Estimates, from a fitted model

K2ThV2O8 (potassium thorium vanadium oxide) has an ML-estimated mean atomic volume of approximately 15.68 Å³ per atom.